Estimated by a model fitted to DFT

[estimated r2SCAN+rVV10] Ta5N6(0001) (P6_3/mcm) deposited on YbHg(100) (Pm-3m): ideal work of separation (W_sep) = 2.34 J m-2